Calculated results with some random noise added

{"formula": "diamond", "case": "substitutional B on the C sublattice paired with Mg substituting for C", "xc": "approximate HSE06", "binding energy (positive if they attract) (B_C(-1) + Mg_C(+1) → B_C–Mg_C(0)) [eV]": 1.5}
{"formula": "baddeleyite-type HfO2", "case": "Ca on Hf's site next to interstitial Cu", "xc": "approximate HSE06", "remark": "the host may rearrange around Ca_Hf(0)", "energy released by the reaction Ca_Hf(0) + Cu_i(+2) → Ca_Hf–Cu_i(+2) [eV]": 0.46}
{"formula": "alpha-quartz SiO2", "case": "nearest-neighbour configuration of Al substituting for Si and C at a site normally held by O", "xc": "approximate HSE06", "remark": "Al_Si–C_O(-3) has rearranged away from the named sites; Al_Si–C_O(-3) may not be converged", "pair binding energy at total charge -3 [eV]": -1.74}
{"formula": "HfSiO4", "sg": "I41/amd", "case": "Al in place of one Si atom paired with a H atom at an interstitial site", "xc": "approximate HSE06", "binding energy (Fermi level at the conduction band's bottom) [eV]": -1.07}
{"formula": "germanium", "case": "N substituting for Ge and the C_Ge substitutional defect side by side", "xc": "approximate HSE06", "binding energy (Fermi level at the valence band's top) [eV]": -0.17}
{"formula": "InGaZnO4", "sg": "P2/m", "case": "Li occupying one Zn site and a single Li atom replacing Zn on neighbouring sites, an ordered alloy", "xc": "approximate HSE06", "binding energy for Li_Zn(-1) + Li_Zn(-1) → Li_Zn–Li_Zn(-2) [eV]": -0.48}
{"formula": "β-Ga2O3", "case": "S on O's site next to interstitial H", "xc": "approximate HSE06", "remark": "S_O–H_i(+5) may not be converged; the host may rearrange around S_O–H_i(+5); S_O(+4) may not be converged; the host may rearrange around S_O(+4)", "pair binding energy (S_O(+4) + H_i(+1) → S_O–H_i(+5)) [eV]": -0.7}
{"formula": "diamond cubic Si", "case": "Ge on Si's site next to S on Si's site", "xc": "approximate HSE06", "binding energy (Fermi level at the valence band's top) [eV]": 0.03}
{"formula": "fluorite CaF2", "case": "complex of Na at a Ca site and an extra, interstitial F atom", "xc": "approximate HSE06", "binding energy (positive if they attract) (Na_Ca(0) + F_i(0) → Na_Ca–F_i(0)) [eV]": 0.43}
{"formula": "zinc-blende InP", "case": "substitutional Si on the In site with Se substituting for P as its nearest neighbour", "xc": "approximate HSE06", "pair binding energy for a Fermi level at mid-gap [eV]": -0.69}
{"formula": "A-type La2O3", "case": "zirconium replacing a lanthanum atom beside a Si_La substitution", "xc": "approximate HSE06", "remark": "the host may rearrange around Si_La–Zr_La(0); a level of Zr_La(0) may be missing", "binding energy (positive if they attract) (between neutral defects) [eV]": 1.22}
{"formula": "monoclinic ZrO2", "case": "Ga substituting for Zr immediately neighbouring an extra F atom between lattice sites", "xc": "approximate HSE06", "remark": "Ga_Zr–F_i(+1) can rearrange into a lower defect; a lower state of Ga_Zr–F_i(+1) may be missing; F_i(+1) can rearrange into a lower defect; F_i can rearrange into a lower defect", "charge-conserving binding energy for Ga_Zr(0) + F_i(+1) → Ga_Zr–F_i(+1) [eV]": 2.55}